Calculated results with some random noise added

compound; space group; case; functional; remark; result
4H-SiC; -; B_C-Sc_Si complex; approximate HSE06; "B_C–Sc_Si(+3) can rearrange into a lower defect; B_C–Sc_Si(+3) has rearranged away from the named sites; B_C–Sc_Si can rearrange into a lower defect"; +3/0 level relative to the VBM 0.06 eV
α-Al2O3; R-3c; F substituting for O next to the V_Al defect; approximate HSE06; -; thermodynamic charge transition level (-1/-2) from the valence band 1.47 eV
cubic Y2O3; Ia-3; N substituting for O with a vacant O site as its nearest neighbour; approximate HSE06; -; +2/+1 level, VBM-referenced 1.45 eV
hafnon, HfSiO4; -; 1NN complex of a single La atom replacing Hf with Ti at a site normally held by Hf; approximate HSE06; -; +2/+1 level relative to the VBM 0.11 eV
monoclinic HfO2; -; S_O substitutional defect and the Ta-on-Hf substitution side by side; approximate HSE06; a level of S_O–Ta_Hf may be missing; energy of the +1/0 transition above the valence band top 4.48 eV
HfZrO4; Pc; nearest-neighbour pair of the Ti_Hf substitutional defect and one Mg atom in place of a host Hf atom, an ordered alloy; approximate HSE06; "the host may rearrange around Mg_Hf–Ti_Hf(+2); the host may rearrange around Mg_Hf–Ti_Hf(+1)"; energy of the +2/+1 transition above the valence band top 0.46 eV
quartz (SiO2); P3221; nearest-neighbor pair of interstitial Na and substitutional Mg on the Si sublattice; approximate HSE06; "the host may rearrange around Mg_Si–Na_i(+2); the host may rearrange around Mg_Si–Na_i(+1)"; ε(+2/+1) referenced to the valence band edge 0.5 eV
zinc-blende GaAs; -; As at a site normally held by Ga in the first coordination shell of an empty Ga lattice site; approximate HSE06; "As_Ga–v_Ga(+1) can rearrange into a lower defect; As_Ga–v_Ga can rearrange into a lower defect"; ε(+1/0) referenced to the valence band edge 0.4 eV
2H-WSe2; -; vacancy on the Se sublattice as a nearest neighbour of substitutional Cl on the Se site; approximate HSE06; -; 0/-1 level, VBM-referenced 1.44 eV
cubic Sc2O3; -; Mg on Sc's site next to Mg on Sc's site; approximate HSE06; "the host may rearrange around Mg_Sc–Mg_Sc(+2); the host may rearrange around Mg_Sc–Mg_Sc(+1)"; transition level above valence band (+2/+1) -0.25 eV
monoclinic ZrO2; -; Cl substituting for O directly beside Ge on the Zr sublattice; approximate HSE06; -; transition level above valence band (+1/-1) 4.11 eV
diamond (C); -; Si on C's site next to a vacancy of C; approximate HSE06; -; ε(0/-1) above the valence band maximum 0.92 eV
CaF2; Fm-3m; nearest-neighbor pair of a F atom at an interstitial site and substitutional O on the F sublattice; approximate HSE06; -; thermodynamic 0/-1 level above the valence band 3.68 eV
wurtzite AlN; -; single B atom replacing Al paired with the Si_Al substitutional defect at nearest-neighbour distance; approximate HSE06; -; +1/0 thermodynamic level (from VBM) 4.88 eV
β-Ga2O3; -; substitutional N on the O site next to Fe on the Ga sublattice; approximate HSE06; "Fe_Ga–N_O(+2) has rearranged away from the named sites; the host may rearrange around Fe_Ga–N_O(+2)"; transition level for +2/+1 relative to the VBM 1.53 eV
rhombohedral LaAlO3; R-3c; first-neighbour pair formed by a vacancy on the Al sublattice and the O monovacancy; approximate HSE06; "the host may rearrange around v_Al–v_O(+2); the host may rearrange around v_Al–v_O(+1)"; position of the +2/+1 level above the VBM 0.62 eV